Properties predicted by machine learning for known or invented materials (not first-principles results).

At the ML-DFT (r2SCAN) level, tetragonal Ta4Cu5Sn (#123) shows a percentage of solar radiation absorbed by an opaque slab of 37.3 %.
According to ML-DFT (r2SCAN), cubic Co2InIr (#225) has a percentage of solar radiation absorbed by an opaque slab of 38.3 %.
According to ML-DFT (r2SCAN), monoclinic Ta2Ag3Ir3 (#6) has a percentage of solar radiation absorbed by an opaque slab of 44.7 %.
At the ML-r²SCAN+rVV10 level, trigonal Nd4InSb2Te3Se2 (#164) shows a percentage of solar radiation absorbed by an opaque slab of 62.3 %.
According to ML-DFT (r2SCAN), monoclinic Y4Si11Ni5Ru12 (#13) has a percentage of solar radiation absorbed by an opaque slab of 45.7 %.
At the ML-DFT (r2SCAN) level, tetragonal PdAuIn4 (#123) shows a percentage of solar radiation absorbed by an opaque slab of 24.6 %.
At the ML-DFT (r2SCAN) level, tetragonal V3Ni2Rh (#123) shows a percentage of solar radiation absorbed by an opaque slab of 34.6 %.
At the ML-DFT (r2SCAN) level, cubic GaV (#221) shows a percentage of solar radiation absorbed by an opaque slab of 46.6 %.